Surrogate-model predictions

Q: What does estimated HSE06 give for the C_N substitutional defect and substitutional I on the N site on neighbouring sites in β-Si3N4?
A: The binding energy of the +2 complex is 0.32 eV.

Q: What does ML-estimated HSE06 give for Au on C's site next to P on C's site in 4H-SiC?
A: The binding energy (attraction positive) for Au_C(0) + P_C(+1) → Au_C–P_C(+1) is 0.19 eV.

Q: What does ML-estimated HSE06 give for the Be_Al-Li_Al complex in corundum (Al2O3)?
A: The binding energy for Be_Al(-1) + Li_Al(-2) → Be_Al–Li_Al(-3) is -0.94 eV.

Q: What does surrogate HSE06 give for the N interstitial next to interstitial K in zinc-blende GaP (remark: shallow levels aren't counted)?
A: The +1/0 ionization level above the VBM is 0.55 eV.

Task: estimate the ML-predicted HSE06 result for Zr on Ce's site next to a vacancy of O in fluorite CeO2.
Answer: binding energy of the pair in charge state +1 0.39 eV

Q: What does ML-HSE06 give for substitutional Sr on the Ge sublattice paired with interstitial Li in alpha-quartz GeO2 [P3121]?
A: The charge-conserving binding energy for Sr_Ge(-1) + Li_i(+1) → Sr_Ge–Li_i(0) is 1.6 eV.

Q: What does ML-estimated HSE06 give for the nearest-neighbour pair of substitutional P on the Al site and a single Ca atom replacing La in rhombohedral LaAlO3 (remark: shallow levels aren't counted)?
A: The +2/+1 ionization level above the VBM is 0.04 eV.

Q: What does surrogate HSE06 give for a complex of Ge substituting for Si and a Mn interstitial in diamond cubic Si [Fd-3m]?
A: The binding energy (positive if they attract) (Fermi level at mid-gap) is 0.05 eV.

Task: estimate the ML-r2SCAN result for Re interstitial in the +1 charge state in SiO2 [P3221] (α-quartz).
Answer: energy barrier for diffusion (excluding formation) 1.43 eV

Q: What does ML-r2SCAN give for interstitial Mo carrying total charge 0 in GaSb [F-43m] (zinc-blende)?
A: The rate-limiting migration barrier is 1 eV.

Task: estimate the ML-predicted HSE06 result for C migration by the interstitial mechanism in GaAs [F-43m] (zinc-blende, charge -1).
Answer: hopping barrier for long-range diffusion 1.01 eV

Task: estimate the ML-predicted HSE06 result for the Cu_Ga-N_O pair in β-Ga2O3 [C2/m].
Answer: binding energy (positive if they attract) (Cu_Ga(-2) + N_O(-1) → Cu_Ga–N_O(-3)) -1.05 eV

Q: What does estimated HSE06 give for substitutional yttrium on the zinc sublattice next to a tellurium interstitial in zinc-blende ZnTe?
A: The binding energy (positive if they attract) (Y_Zn(-1) + Te_i(0) → Y_Zn–Te_i(-1)) is 0.58 eV.

Task: estimate the ML-HSE06 result for a nearest-neighbor pair of N substituting for O and Ba at a Mg site in rock-salt MgO.
Answer: complex binding energy for total charge +3 1.63 eV

Task: estimate the ML-HSE06 result for Ga on Ge's site next to interstitial N in diamond-cubic Ge [Fd-3m].
Answer: pair binding energy (Ga_Ge(-1) + N_i(0) → Ga_Ge–N_i(-1)) 0.32 eV

Q: What does estimated r2SCAN give for interstitial Br in charge state +1 in zinc-blende ZnSe?
A: The hopping barrier for long-range diffusion is 0.76 eV.

Q: What does ML-predicted HSE06 give for K at a site normally held by W as a nearest neighbour of one Cl atom in place of a host S atom in 2H-WS2 (remark: shallow levels aren't counted)?
A: The 0/-1 level relative to the VBM is 0.42 eV.

Q: What does estimated HSE06 give for one N atom in place of a host As atom and Ga at a site normally held by As side by side in zinc-blende BAs (remark: shallow levels aren't counted)?
A: The -1/-2 level relative to the VBM is 1.15 eV.

Q: What does estimated HSE06 give for Zn at a site normally held by Sr immediately neighbouring the Si-on-Ti substitution in tetragonal SrTiO3?
A: The binding energy (positive if they attract) (Fermi level at the conduction band's bottom) is 0.02 eV.

Q: What does ML-predicted HSE06 give for the Si_In-Sr_In pair in c-In2O3?
A: The equilibrium binding energy at the conduction band's bottom is 0.79 eV.

Q: What does estimated HSE06 give for C at an In site paired with C at an In site in zinc-blende InP?
A: The stabilization energy of the pair in C_In(+1) + C_In(+1) → C_In–C_In(+2) is 0.24 eV.

Task: estimate the estimated HSE06 result for an extra, interstitial H atom beside Ag in place of one Zr atom in Hf0.5Zr0.5O2 in hafnia's polar orthorhombic form, with Hf and Zr in alternate (001) planes.
Answer: binding energy of the pair in charge state +2 0.31 eV

Q: What does ML-estimated HSE06 give for the nearest-neighbour configuration of Ni at an interstitial site and substitutional Be on the C site in C [Fd-3m]?
A: The binding energy with the Fermi level at the valence band's top is 3.51 eV.

Task: estimate the ML-predicted HSE06 result for N(S) diffusing via V(S) in the +1 charge state in zinc-blende ZnS.
Answer: energy barrier for diffusion (excluding formation) 2.05 eV